Estimates for ideal, clean interfaces

Im-3m Na(111) on Fd-3m ZnGa2O4(111) / ML-r2SCAN+rVV10 (remark: this method failed a lab check: work of separation) / work of separation 2.45 J/m²
Pm-3m MgPd(110)/Fd-3m magnesium aluminate (110) interface / ML-r2SCAN+rVV10 (remark: this method failed a lab check: work of separation) / work of separation 1.42 J/m²
lead(111)/niobium monoboride (111) stack / ML-r2SCAN+rVV10 (remark: this method has passed no lab check, and failed one on pairs that react) / work of separation 1.9 J/m²
C2/m zinc pyrovanadate (111)/Pnma antimony trisulfide (101) interface / ML-r2SCAN+rVV10 / work of separation 0.35 J/m²
P-6m2 molybdenum monocarbide (11-20)/P312 SrGeTeO6(0001) interface / ML-r2SCAN+rVV10 (remark: this method failed a lab check: work of separation) / work of separation 0.95 J/m²
P2/c scandium niobate (110)/I-42d silica(100) interface / ML-r2SCAN+rVV10 / work of separation 2.64 J/m²
strontium(001)/Ti-terminated lead titanate (100) stack / ML-r2SCAN+rVV10 (remark: this method failed a lab check: a work of adhesion's change between two substrates) / work of separation 1.99 J/m²
I4/m Ti5Te4(110)/P42/mnm tantalum dioxide (110) interface / ML-r2SCAN+rVV10 / work of separation 1.28 J/m²
R-3m bismuth selenide (0001)/C2/m HgCdO2(100) interface / ML-r2SCAN+rVV10 / work of separation 0.41 J/m²
P4/nmm strontium hydride chloride (001)/I41/amd hafnium silicate (110) interface / ML-r2SCAN+rVV10 / work of separation 0.28 J/m²
Pm-3m ruthenium aluminide (100)/Pnnm ruthenium diphosphide (010) interface / ML-r2SCAN+rVV10 (remark: this method failed a lab check: work of separation) / work of separation 4.54 J/m²
Fm-3m cobalt(111)/Cmcm scandium monogermanide (001) interface / ML-r2SCAN+rVV10 / work of separation 2.86 J/m²
P-421m AgYTe2(001)/I4/mmm Sr4As2O(001) interface / ML-r2SCAN+rVV10 / work of separation 0.67 J/m²
P4/nmm Ta2Se(001)/Cmcm zirconium monosilicide (001) interface / ML-r2SCAN+rVV10 / work of separation 0.91 J/m²
palladium(111)/lithium chloride (110) stack / ML-r2SCAN+rVV10 (remark: this method failed a lab check: a work of adhesion's change between two substrates) / work of separation 0.74 J/m²
P6/mmm YGa2(0001)/Fm-3m aluminum(110) interface / ML-r2SCAN+rVV10 / work of separation 2.21 J/m²
Fm-3m HfO2(110) on F-43m BeS(110) / ML-r2SCAN+rVV10 / work of separation 2.28 J/m²
I4/mmm zirconium dihydride (101)/P-3m1 SrMg2As2(0001) interface / ML-r2SCAN+rVV10 (remark: this method failed a lab check: work of separation) / work of separation 1.02 J/m²
P63/m Ti3Se4(11-20)/Cmcm zirconium disilicide (021) interface / ML-r2SCAN+rVV10 / work of separation 1.22 J/m²
Fm-3m Rh(110) on F-43m GaP(110) / ML-r2SCAN+rVV10 (remark: this method failed a lab check: work of separation) / work of separation 3.38 J/m²
Cmcm SrSn(010)/Fm-3m rubidium selenide (110) interface / ML-r2SCAN+rVV10 (remark: this method failed a lab check: work of separation) / work of separation 0.44 J/m²
C2/m niobium diantimonide (20-1)/P63/mmc titanium(0001) interface / ML-r2SCAN+rVV10 / work of separation 3.03 J/m²
Fm-3m tantalum nitride (100)/P4/mmm iron platinum (100) interface / ML-r2SCAN+rVV10 / work of separation 3.17 J/m²
Pm-3m NdCd(110)/I-42d silver aluminum sulfide (110) interface / ML-r2SCAN+rVV10 (remark: this method failed a lab check: work of separation) / work of separation 1.51 J/m²
Pm-3m MgPd(110)/P42/nmc hafnium oxide (101) interface / ML-r2SCAN+rVV10 (remark: this method failed a lab check: work of separation) / work of separation 1.22 J/m²
Pm-3m CuAu3(100)/Pm-3n tungsten(100) interface / ML-r2SCAN+rVV10 / work of separation 4.18 J/m²
Fd-3m PrMg2(111)/Fm-3m Co2MnSn(110) interface / ML-r2SCAN+rVV10 / work of separation 2.63 J/m²
Pm-3m ruthenium aluminide (111)/Im-3m lithium(110) interface / ML-r2SCAN+rVV10 / work of separation 2.82 J/m²
R-3 ZnTiO3(0001) on R-3 CaPdF6(11-20) / ML-r2SCAN+rVV10 / work of separation 0.8 J/m²
Fm-3m lanthanum dihydride (111)/P63/mmc osmium(0001) interface / ML-r2SCAN+rVV10 / work of separation 2.98 J/m²
Fm-3m ZrB12(100) on Fm-3m BaSe(100) / ML-r2SCAN+rVV10 (remark: this method failed a lab check: work of separation) / work of separation 0.95 J/m²
Fm-3m lithium fluoride (100)/P-3m1 tin diselenide (0001) interface / ML-r2SCAN+rVV10 / work of separation 0.22 J/m²